Approximate values: calculated results with some random noise added.

Method: approximate DFT (r2SCAN); property: upper bound on the migration barrier (in all three dimensions); structure: Mo migration by the interstitial mechanism in ZrSiO4 (I41/amd, zircon-type, charge +2, unpaired electrons: 2); value: about 3.70 eV.
In the case of O-vacancy-assisted migration of O-site S in SnO2 (tin dioxide) (No. 136, rutile, doubly positive), the upper bound on the migration barrier (in all three dimensions) from approximate DFT (r2SCAN) is about 2.66 eV.
Property: upper bound on the migration barrier (within the (0 1 0) plane); system: Be interstitial migration in HfO2 (hafnium oxide) (No. 29, polar orthorhombic, doubly positive); approximate DFT (r2SCAN) value: 1.1 eV.
Approximate DFT (r2SCAN) predicts the upper bound on the migration barrier (in all three dimensions) for Mo interstitial migration in ZrO2 (zirconia) (No. 14, monoclinic, doubly positive, unpaired electrons: 2) (remark: In HSE06 the form with 0 unpaired electrons is 0.13 eV lower, and its own barrier is 3.35 eV) to be 2.35 eV.
Within approximate DFT (r2SCAN), the upper bound on the migration barrier (in all three dimensions) for Zr interstitial migration in GeO2 (germanium dioxide) (No. 152, α-quartz, net charge +4) comes to 2.07 eV.
The upper bound on the migration barrier (in all three dimensions) obtained with approximate DFT (r2SCAN) for Sn-vacancy-assisted migration of Sn-site Si in SnO2 (tin dioxide) (No. 136, rutile, net charge -4) is about 2.3 eV.
At the approximate DFT (r2SCAN) level, the upper bound on the migration barrier (in all three dimensions) for Si migration by the interstitial mechanism in Ga2O3 (C2/m, β-phase, charge +4) (remark: In r2SCAN a form with the displaced host atom further from the guest, or the host further rearranged, lies up to 0.2 eV below the lowest compact form) is about 2.80 eV.
The approximate DFT (r2SCAN) number for the upper bound on the migration barrier (in all three dimensions) of P migration by the interstitial mechanism in YF3 (Pnma, orthorhombic, charge +5) (remark: 1 of the search's elastic bands or relaxations gave no result, which could hide a lower path) is about 3.1 eV.
The entry for Ge-vacancy-assisted migration of Ge-site La in GeO2 (germanium dioxide) (No. 136, rutile, net charge -5) records the approximate DFT (r2SCAN) upper bound on the migration barrier (within the (1 -1 0) plane) as about 3.03 eV.
In this work, the upper bound on the migration barrier (in all three dimensions) for Mo interstitial migration in Al2O3 (alumina) (No. 167, corundum, triply positive, unpaired electrons: 3) (remark: 1 of the search's elastic bands or relaxations gave no result, which could hide a lower path) at the approximate DFT (r2SCAN) level is about 4.04 eV.
For a system consisting of W migration by the interstitial mechanism in HfZrO4 (Pc, ordered ferroelectric, charge +6) (remark: r2SCAN's barrier changed by -1.08 eV from the smaller supercell to the larger, so it may not be converged in the cell's size; In r2SCAN a form with the displaced host atom further from the guest, or the host further rearranged, lies up to 0.8 eV below the lowest compact form; The r2SCAN search in 96 sites also met a path whose top is at only about 2.0 eV), the approximate DFT (r2SCAN) upper bound on the migration barrier (in all three dimensions) is about 4.71 eV.
[approximate DFT (r2SCAN)] The upper bound on the migration barrier (in all three dimensions) for Au interstitial migration in SnO2 (tin dioxide) (No. 136, rutile, triply positive) is 1.38 eV.
According to approximate DFT (r2SCAN), the upper bound on the migration barrier (within the (0 0 1) plane) for N migration by the interstitial mechanism in HfZrO4 (Pc, ordered ferroelectric, charge +3) equals about 0.9 eV.
The upper bound on the migration barrier (in all three dimensions) obtained with approximate DFT (r2SCAN) for P interstitial migration in La2O3 (lanthanum oxide) (No. 164, hexagonal, singly negative) is about 1.8 eV.
Applied to Al interstitial migration in ordered In0.5Ga0.5As (No. 115, ordered zinc-blende, triply positive), approximate DFT (r2SCAN) gives the upper bound on the migration barrier (in all three dimensions) as about 1.30 eV.
